Estimates, from a fitted model

Columns: ML-estimated Debye temperature [K]; ML-estimated average atomic volume [Å³]; ML-estimated formation enthalpy per atom [eV/at.]
MoCoC: 562 10.31 -0.09
MgRe2: 313 16.43 0.05
K3LaRu4O12: 445 12.82 -1.7
RbCrTe2: 198 30.1 -0.74
Tm5H7Te: 320 14.14 -0.9
Ce2Rb2CsBr9: 132 37.3 -2.2
cubic Hg3Dy (Pm-3m): 144 22.6 -0.45
Ti0.98Ga0.02: 409 17.50 -0.05
orthorhombic Ru2ZrSiO (Cmcm): 391 13.45 -1.4
Cr2NdGe2C: 395 15.11 -0.41
K12Mn4Pd3Cl26: 204 26.8 -1.8
Cu3CrNd: 241 16.43 -0.06
TaSe1.55Te0.45: 176 22.9 -0.80
Y2Ca3Ge3: 329 26.3 -0.8
LaCu0.4Te1.4Se0.6: 221 28.1 -1.5
tetragonal Yb1.94Y0.06InGe2 (P4/mbm): 205 22.4 -0.71
Sn3Sr: 196 28.2 -0.49
BaSi5Pt2: 352 18.21 -0.64
Fmmm Ce3(B3Ru4)2: 347 13.33 -0.54
Fe2Zr5Nd2Ge3C4: 384 16.24 -0.78
C2/m Zn3O(SeO3)3: 357 12.78 -1.2
tetragonal FPd (P4/mmm): 255 13.52 -1.0
Cr6TlSi3B3O17: 550 10.82 -2.5
Ga2Cu2Ce3N3: 332 16.40 -1.1
P3Pt: 435 16.63 -0.57
Eu3K2Te4: 165 38.0 -1.7
Li0.88Nb3O0.53N3.47: 470 10.76 -1.3
Lu0.95Ho0.05Os3B2: 342 13.16 -0.36
Fe5Tm2SiB2: 417 12.65 -0.48
Ni5CeAl: 382 13.86 -0.45
Tl2Al3S2: 190 23.0 -0.52
Ni5B2: 480 9.15 -0.26